Surrogate-model predictions

With ML-DFT-r2SCAN, we obtain for interstitial Au diffusion in rhombohedral lanthanum aluminate (+1 charge state) a migration barrier of 1.15 eV.
With ML-predicted DFT-HSE06, we obtain for a Cu interstitial complexed with a substitutional Ga atom in diamond (carbon) a binding energy for Ga_C^- + Cu_i^+ ⇌ (Ga_C-Cu_i)^0 (energy cost of separating the pair) of 1.64 eV.
Calculations on a substitutional vanadium impurity at the Si site complexed with a substitutional K impurity at the Si site in 4H-silicon carbide with ML-DFT-HSE06 (remark: shallow levels aren't counted) yield a transition level ε(2+/+) measured from the VBM of 0.32 eV.
With ML-estimated DFT-HSE06, we obtain for a substitutional Cd impurity at the Si site complexed with a substitutional B impurity at the Si site in alpha-quartz silica [P3_221] a binding energy for B_Si^0 + Cd_Si^+ ⇌ (B_Si-Cd_Si)^+ (energy cost of separating the pair) of 1.41 eV.
Calculations on interstitial C diffusion in zinc-blende ZnTe (neutral) with ML-estimated DFT-r2SCAN yield a migration barrier of 0.65 eV.
Calculations on B on Si's site next to interstitial Cu in zinc-blende SiGe [F-43m] (an ordered alloy) with ML-estimated DFT-HSE06 yield a binding energy for B_Si^- + Cu_i^+ ⇌ (B_Si-Cu_i)^0 (energy cost of separating the pair) of 0.55 eV.
With surrogate DFT-HSE06, we obtain for a substitutional Re impurity at the Al site complexed with a substitutional C impurity at the O site in θ-alumina [C2/m] a binding energy for C_O^2+ + Re_Al^2+ ⇌ (C_O-Re_Al)^4+ (energy cost of separating the pair) of -1.08 eV.
Calculations on a N interstitial complexed with a substitutional Mo impurity at the Sn site in rutile tin dioxide with surrogate DFT-HSE06 yield a binding energy for Mo_Sn^+ + N_i^0 ⇌ (Mo_Sn-N_i)^+ (energy cost of separating the pair) of 1.45 eV.
Calculations on a substitutional Sr impurity at the Ge site complexed with a substitutional N impurity at the O site in alpha-quartz germanium dioxide [P3_121] with ML-estimated DFT-HSE06 yield a binding energy for E_F = E_v + E_g/2 (energy cost of separating the pair) of 1.44 eV.
Calculations on a substitutional Si impurity at the Ga site complexed with a substitutional Ag impurity at the Zn site in IGZO [P2/m] (long-range-ordered alloy) with surrogate DFT-HSE06 (remark: shallow levels aren't counted) yield a transition level ε(+/0) measured from the VBM of 0.68 eV.
Calculations on a H interstitial complexed with a substitutional Cu impurity at the Zr site in monoclinic zirconia with ML-DFT-HSE06 yield a binding energy for Cu_Zr^+ + H_i^+ ⇌ (Cu_Zr-H_i)^2+ (energy cost of separating the pair) of 0.32 eV.
With estimated DFT-HSE06, we obtain for a Li interstitial complexed with a Cl interstitial in 2H-aluminum nitride a binding energy for n-type limit, E_F = E_c (energy cost of separating the pair) of 0.91 eV.
With ML-DFT-HSE06, we obtain for interstitial Na next to interstitial O in zinc-blende GaAs [F-43m] a binding energy for p-type limit, E_F = E_v (energy cost of separating the pair) of 0.26 eV.
Calculations on a Co interstitial complexed with a Co interstitial in bixbyite yttrium oxide with ML-estimated DFT-HSE06 (remark: shallow levels aren't counted) yield a transition level ε(+/0) measured from the VBM of 4.22 eV.
With estimated DFT-HSE06, we obtain for a substitutional Se atom complexed with a substitutional Ag atom in diamond cubic silicon [Fd-3m] (remark: shallow levels aren't counted) a transition level ε(0/-) measured from the VBM of 0.96 eV.
With estimated DFT-HSE06, we obtain for a substitutional Al impurity at the Si site complexed with a substitutional Al impurity at the Si site in β-silicon nitride a binding energy for Al_Si^0 + Al_Si^0 ⇌ (Al_Si-Al_Si)^0 (energy cost of separating the pair) of 0.31 eV.
With ML-predicted DFT-HSE06, we obtain for Lu on Hf's site next to P on Hf's site in HfO2 [Pca21] a binding energy for Lu_Hf^- + P_Hf^- ⇌ (Lu_Hf-P_Hf)^2- (energy cost of separating the pair) of 0.07 eV.
With surrogate DFT-HSE06, we obtain for interstitial Mo diffusion in rutile titanium dioxide (+2 charge state) a migration barrier of 1.88 eV.
With ML-estimated DFT-HSE06, we obtain for a Co interstitial complexed with a substitutional In impurity at the Zr site in ordered Hf0.5Zr0.5O2 [Pc] (long-range-ordered alloy) a binding energy for n-type limit, E_F = E_c (energy cost of separating the pair) of 0.19 eV.
Calculations on Ru migration by the interstitial mechanism in InP [F-43m] (zinc-blende, charge 0) with ML-predicted DFT-r2SCAN yield a migration barrier of 0.93 eV.
With ML-estimated DFT-HSE06, we obtain for a vacancy of Hf next to a vacancy of Si in HfSiO4 [I41/amd] (remark: shallow levels aren't counted) a transition level ε(5-/8-) measured from the VBM of 3.85 eV.
With surrogate DFT-r2SCAN, we obtain for the Cl–vacancy pair moving on the N sublattice in hexagonal boron nitride (+3 charge state) a migration barrier of 4.17 eV.
With ML-predicted DFT-HSE06, we obtain for B on Mo's site next to Li on Mo's site in 2H-MoS2 [P63/mmc] a binding energy for B_Mo^- + Li_Mo^- ⇌ (B_Mo-Li_Mo)^2- (energy cost of separating the pair) of 0.82 eV.
With estimated DFT-HSE06, we obtain for a Na interstitial complexed with a F interstitial in cubic aluminum arsenide a binding energy for p-type limit, E_F = E_v (energy cost of separating the pair) of -0.12 eV.
With ML-estimated DFT-HSE06, we obtain for a vanadium interstitial complexed with a substitutional P atom in diamond-cubic germanium [Fd-3m] a binding energy for P_Ge^+ + vanadium_i^0 ⇌ (P_Ge-vanadium_i)^+ (energy cost of separating the pair) of 0.25 eV.
Calculations on a substitutional Re impurity at the Cu site complexed with a substitutional Al impurity at the Cu site in cuprite cuprous oxide with ML-DFT-HSE06 (remark: shallow levels aren't counted) yield a transition level ε(2+/+) measured from the VBM of 0.99 eV.
With ML-estimated DFT-HSE06, we obtain for a Cu interstitial complexed with a substitutional Cd impurity at the Ga site in 3C-gallium phosphide a binding energy for p-type limit, E_F = E_v (energy cost of separating the pair) of 0.59 eV.
Calculations on a vacancy of N next to interstitial Li in wurtzite GaN [P63mc] with ML-DFT-HSE06 yield a binding energy for V_N^+ + Li_i^+ ⇌ (V_N-Li_i)^2+ (energy cost of separating the pair) of -0.19 eV.
Calculations on the C–vacancy pair moving on the Te sublattice in zinc-blende cadmium telluride (neutral) with ML-estimated DFT-r2SCAN yield a migration barrier of 1.55 eV.
Calculations on the Mg–vacancy pair moving on the Ta sublattice in rock-salt tantalum carbide with estimated DFT-r2SCAN yield a migration barrier of 4.53 eV.
With surrogate DFT-HSE06, we obtain for K on Sc's site next to interstitial F in cubic Sc2O3 [Ia-3] a binding energy for neutral pair from neutral constituents (energy cost of separating the pair) of 1.54 eV.
With estimated DFT-HSE06, we obtain for a substitutional Ta impurity at the Zn site complexed with a substitutional P impurity at the Zn site in B4 zinc oxide a binding energy for E_F = E_v + E_g/2 (energy cost of separating the pair) of -2.06 eV.